Machine-learning estimates, not calculations

| formula | theory | remark | work of separation [J/m²] |
|---|---|---|---|
| β-Mg₂V₂O₇(001)/cubic AlP(111)A | ML-estimated r²SCAN+rVV10 | - | 1.3 |
| δ-Ni₂Si(001)/SiO₂(100) [I4̄2d] | ML-estimated r²SCAN+rVV10 | this method failed a lab check: work of separation | 2.4 |
| P6222 NbSi2(10-10) on Pm-3m CoAl(100) | ML-estimated r²SCAN+rVV10 | - | 5.5 |
| cubic ScSb(100)/monoclinic MoO₂(010) | ML-estimated r²SCAN+rVV10 | - | 1.1 |
| α-Al(100)/tetragonal TiAl(101) | ML-estimated r²SCAN+rVV10 | - | 3 |
| Pnnm RuSb2(110) on P42/nmc HfO2(100) | ML-estimated r²SCAN+rVV10 | - | 0.7 |
| tetragonal CaHCl(001)/orthorhombic La₃TaO₇(001) | ML-estimated r²SCAN+rVV10 | - | 0.4 |
| cubic CaS(100)/cubic GaSb(100) | ML-estimated r²SCAN+rVV10 | - | 0.4 |
| cubic CsH(110)/tetragonal ZnGeAs₂(110) | ML-estimated r²SCAN+rVV10 | - | 0.6 |
| P63mc Ru7B3(10-10) on P63/mmc Co(10-11) | ML-estimated r²SCAN+rVV10 | - | 4.7 |
| I4/mmm Y2BiO2(103) on P4/nmm TaMoN(001) | ML-estimated r²SCAN+rVV10 | - | 1.4 |
| orthorhombic CoGe₂(201)/hexagonal Mg(0001) | ML-estimated r²SCAN+rVV10 | - | 1.9 |
| cubic CoSi₂(111)/orthorhombic Nb₂B₃(010) | ML-estimated r²SCAN+rVV10 | - | 4.1 |
| tetragonal NbPd₃(001)/cubic CsPbF₃(100) | ML-estimated r²SCAN+rVV10 | this method failed a lab check: work of separation | 1.3 |
| cubic PbTe(100)/monoclinic Cu₂SnS₃(010) | ML-estimated r²SCAN+rVV10 | - | 0.6 |
| Fm-3m Co2FeAl(111) on Cmcm AgCuS(001) | ML-estimated r²SCAN+rVV10 | this method failed a lab check: work of separation | 2.9 |